a-Si0.67Ba0.18Y0.15Ox / ML-r2SCAN+rVV10 (remark: a learned potential made the glass) / formation energy: -3.21 eV/atom
a-Pb0.43Te0.3La0.14Si0.13Ox / ML-r2SCAN+rVV10 (remark: a learned potential made the glass) / formation energy: -1.87 eV/atom
a-Hf0.65Ti0.3Lu0.05Ox / ML-r2SCAN+rVV10 (remark: a learned potential made the glass) / formation energy: -3.62 eV/atom
a-Te0.44Ge0.26S0.21Se0.09 / ML-r2SCAN+rVV10 (remark: a learned potential made the glass) / formation energy: -0.07 eV/atom
amorphous Ti39Co38B23 / ML-r2SCAN meta-GGA (remark: a learned potential made the glass) / formation energy: -0.28 eV/atom
amorphous Ir0.55W0.45 alloy / ML-r2SCAN meta-GGA (remark: a learned potential made the glass) / formation energy: 0.03 eV/atom
a-Se0.64As0.27W0.09 / ML-r2SCAN+rVV10 (remark: a learned potential made the glass) / formation energy: -0.14 eV/atom
amorphous Fe0.34B0.23Cu0.23Sr0.2 alloy / ML-r2SCAN meta-GGA (remark: a learned potential made the glass) / formation energy: 0.10 eV/atom
amorphous Co0.38Hf0.32Si0.3 alloy / ML-r2SCAN meta-GGA (remark: a learned potential made the glass) / formation energy: -0.46 eV/atom
amorphous indium tin oxide (Sn/(In+Sn) = 0.25) / ML-r2SCAN+rVV10 (remark: a learned potential made the glass) / formation energy: -1.77 eV/atom
amorphous B31Si43C26 at 2.218 g/cm³ / ML-r2SCAN+rVV10 (remark: a learned potential made the glass) / formation energy: 0.35 eV/atom
amorphous Ni46La45Bi9 oxide / ML-r2SCAN+rVV10 (remark: a learned potential made the glass) / formation energy: -2.61 eV/atom
a-Si0.64P0.36Ox / ML-r2SCAN+rVV10 (remark: a learned potential made the glass) / formation energy: -2.69 eV/atom
amorphous Sn46Mg42P12 oxide / ML-r2SCAN+rVV10 (remark: a learned potential made the glass) / formation energy: -2.29 eV/atom
amorphous titanium tantalum hafnium oxynitride (Ti0.51Ta0.29Hf0.2O1.028N0.745) / ML-r2SCAN+rVV10 (remark: a learned potential made the glass) / formation energy: -2.52 eV/atom
a-S0.6Se0.29As0.11 / ML-r2SCAN+rVV10 (remark: a learned potential made the glass) / formation energy: 0.07 eV/atom
a-S0.6Mg0.33Se0.07 / ML-r2SCAN+rVV10 (remark: a learned potential made the glass) / formation energy: -1.02 eV/atom
a-Se0.6Sb0.31Hf0.09 / ML-r2SCAN+rVV10 (remark: a learned potential made the glass) / formation energy: -0.42 eV/atom
amorphous Te82Ta13Al5 oxide / ML-r2SCAN+rVV10 (remark: a learned potential made the glass) / formation energy: -1.46 eV/atom
amorphous Ni48W25B20P7 / ML-r2SCAN meta-GGA (remark: a learned potential made the glass) / formation energy: -0.06 eV/atom
a-Ti0.34Si0.33In0.33Ox / ML-r2SCAN+rVV10 (remark: a learned potential made the glass) / formation energy: -2.74 eV/atom
a-Ge0.51Se0.34S0.15 / ML-r2SCAN+rVV10 (remark: a learned potential made the glass) / formation energy: -0.12 eV/atom
amorphous yttrium boron hafnium oxynitride (Y0.64B0.21Hf0.15O0.312N0.842) / ML-r2SCAN+rVV10 (remark: a learned potential made the glass) / formation energy: -2.16 eV/atom
a-Zn0.82H0.18 (ρ = 2.238 g/cm³) / ML-r2SCAN+rVV10 (remark: a learned potential made the glass) / formation energy: 0.14 eV/atom
amorphous Si36Bi27Se37 / ML-r2SCAN+rVV10 (remark: a learned potential made the glass) / formation energy: -0.15 eV/atom
a-Si0.76Zr0.12La0.09K0.03Ox / ML-r2SCAN+rVV10 (remark: a learned potential made the glass) / formation energy: -3.12 eV/atom
a-Al0.48Si0.3Hf0.22Ox / ML-r2SCAN+rVV10 (remark: a learned potential made the glass) / formation energy: -3.23 eV/atom
amorphous Nb0.54Ni0.46 alloy / ML-r2SCAN meta-GGA (remark: a learned potential made the glass) / formation energy: -0.03 eV/atom
amorphous zirconium aluminum oxynitride (Zr0.71Al0.29O0.87N0.657) / ML-r2SCAN+rVV10 (remark: a learned potential made the glass) / formation energy: -2.64 eV/atom
a-Zn0.86Mg0.1In0.04Ox / ML-r2SCAN+rVV10 (remark: a learned potential made the glass) / formation energy: -1.66 eV/atom
amorphous Co53Si43B4 oxynitride with 42% N / ML-r2SCAN+rVV10 (remark: a learned potential made the glass) / formation energy: -1.60 eV/atom
a-Te0.41Sb0.3B0.25S0.04 / ML-r2SCAN+rVV10 (remark: a learned potential made the glass) / formation energy: 0.02 eV/atom